Estimates from a network trained on simulations for materials that may not exist (not first-principles results).

ML-r2SCAN meta-GGA run on RaNa4CuSiO6 (Cc, monoclinic) finished: modulus of rigidity = 29.9 GPa
ML-r2SCAN+rVV10 run on MgInGaS4 (I-4, tetragonal) finished: predicted band gap Eg = 2.81 eV
ML-r2SCAN meta-GGA run on Cs5PaGa3Co2O12 (Cmce, orthorhombic), V_Ga^0, under gallium-rich conditions finished: ΔEf = 5.72 eV
ML-r2SCAN meta-GGA run on Lu2OTe2 (P21/c), (11-1) surface, from the bulk band edges finished: IP = 5.09 eV
ML-r2SCAN+rVV10 run on AgKHgSnS4 (Pc, monoclinic), temperature: 300 finished: isotropic average of the lattice thermal conductivity tensor at 300 K without isotopic disorder (phonon Boltzmann equation, r2SCAN meta-GGA) = 0.35 W/mK
ML-HSE06+SOC run on In0.375Ga0.625As0.0625Sb0.9375/GaP1−xSbx (x = 0.5), (001) orientation, at the in-plane lattice constant of In0.875Al0.125As (remark: this method failed a lab check) finished: band offset CBM(GaP0.5Sb0.5) − CBM(In0.375Ga0.625As0.0625Sb0.9375) = 0.01 eV
ML-r2SCAN+rVV10 with HSE06 band edges run on Pnnm OsP2(101) on Pnma Sb2S3(100) finished: band offset VBM(OsP2) − VBM(Sb2S3) = 0.49 eV
ML-r2SCAN meta-GGA run on RaSc3BiPtO10 (P312, trigonal) finished: hole effective mass mh* = 5.1 m_e